Estimates, from a fitted model

For each compound: ML-estimated band gap E_g [eV]; ML-estimated bulk modulus B [GPa]; ML-estimated thermal conductivity κ [W/(m K)]
Zn0.9535Cd0.0465Se: 2.59 63 7.5
Mn2EuN2: 0.75 110 6.4
Cs2Cd0.16Hg5.84S7: 1.63 37 0.48
Sn0.8Ba0.2S: 1.57 35 0.69
Lu1.8In0.2V2O7: 1.44 200 2.1
Sr2Zn0.95Co0.05TeO6: 3.82 140 2.4
Na9Nd3Hg7N3O21: 2.70 58 1.0
Mg3Bi2Ag3Sb3Se12: 0.85 46 0.50
SnPtS2: 1.06 100 6.2
K2AlLiP2: 2.22 32 2.1
Sr2CuTe0.23W0.77O6: 2.45 140 2.3
Ni0.91Zn0.09O (P-1, triclinic): 3.84 190 12
MgRb2SiS4: 4.03 21 0.9
Li3CaMnAs3: 0.73 44 2.3
H6CeO4(TeO4): 3.40 41 1.9
PbCu0.95Zn0.05O2: 1.48 60 2.1
Dy2ZnZrO6: 4.90 160 2.2
Rb2Tl4SiGe2S9: 2.48 19 0.45
Ag0.99Cu0.01SbSe2: 0.72 50 0.49
Zr2N2O: 2.89 210 9
Li0.1AlCu0.9Te2: 2.07 49 3.5
SrBi1.94Sb0.06O4 (C2/m, monoclinic): 3.02 29 1.4
Mg6BiB3Se12: 1.91 38 1.1
KIn0.85As0.15Br4: 3.22 11 0.50